Estimates, from a fitted model

Each compound, then its ML-estimated a-axis length [Angstrom]
La<sub>0.47</sub>Pb<sub>0.53</sub>MnO<sub>3</sub> (R-3c, #167), 5.275
Ba<sub>3</sub>Nb<sub>6</sub>Si<sub>4</sub>O<sub>23</sub> (P-62m, #189), 9.32
K<sub>2</sub>MnMo<sub>2</sub>O<sub>6</sub> (R-3m, #166), 5.725
K<sub>2</sub>ZrCo<sub>3</sub>F<sub>12</sub> (R-3m, #166), 6.126
Dy<sub>2</sub>O<sub>2</sub>(CH<sub>2</sub>) (P-3m1, #164), 5.004
BaCa<sub>2</sub>Bi<sub>2</sub>Se<sub>4</sub>F<sub>4</sub> (I4/mmm, #139), 4.156
La<sub>5</sub>V<sub>4</sub>O<sub>15</sub> (P-3c1, #165), 5.876
TbSi6Sn6 (P6/mmm), 6.152
BaYb<sub>4</sub>O<sub>7</sub> (P6<sub>3</sub>/m, #176), 7.16
W<sub>0.52</sub>Mo<sub>0.48</sub>B<sub>2</sub> (P6<sub>3</sub>/mmc, #194), 2.997
Li3YF6 (I4/mmm), 6.025
Sr<sub>2</sub>Rh<sub>3</sub>S<sub>2</sub> (R-3m, #166), 5.123
Ir<sub>0.25</sub>Fe<sub>0.75</sub>Si (P2<sub>1</sub>3, #198), 5.584
C<sub>0.94</sub>P<sub>0.06</sub> (Fd-3m, #227), 5.352
Mg2Hg2Pd4B (Fm-3m), 8.95
pyrochlore Eu<sub>2</sub>Pt<sub>2</sub>O<sub>7</sub>, 10.01
YCo<sub>2</sub>As<sub>2</sub> (I4/mmm, #139), 4.035
NdFe4Te12 (Im-3), 9.75
FeTe<sub>0.83</sub>S<sub>0.17</sub> (P4/nmm, #129), 3.931
As<sub>0.3</sub>Sb<sub>0.7</sub> (R-3m, #166), 4.195
Li3PSe12O40 (Pn-3m), 9.52
C<sub>4</sub>Pt<sub>2</sub>N (Fd-3m, #227), 8.26
Ni<sub>0.4</sub>Cu<sub>0.6</sub>S<sub>4</sub>Rh<sub>2</sub> (Fd-3m, #227), 10.23
Mg0.23Cd0.77CO3 (R-3c), 5.406
NdPd4As2 (P4_2/mnm), 8.49
NdScO<sub>4</sub> (I4<sub>1</sub>/amd, #141), 6.175
CeSnRh5 (P63/mmc), 5.095